Task: estimate the ML-r²SCAN+rVV10 result for Pd₃Sr(010) surface in No. 59.
Answer: E_vac − EF 3.60 eV

Q: What does ML-DFT (r2SCAN) give for Al₄Fe₅Si(105) surface in No. 123?
A: The E_vac − EF is 4.61 eV.

Task: estimate the ML-DFT (r2SCAN) result for the (111) surface of Sc3Ag3Te2 in Pm-3m.
Answer: E_vac − EF 3.65 eV

Q: What does ML-DFT (r2SCAN) give for Ag₆Ra₆Hf(0001) surface in No. 146?
A: The E_vac − EF is 2.30 eV.